{"compound": "Cu3Si4Tm2", "space_group": "#15", "method": "ML-r2SCAN", "bulk modulus B [GPa]": 121}